# Learned estimates of DFT results for real and hypothetical materials (not calculations)

1. SiGe(001)–HfGe₂ interface: ML-r2SCAN with HSE06 band edges (remark: this method failed a lab check) electron Schottky barrier 0.62 eV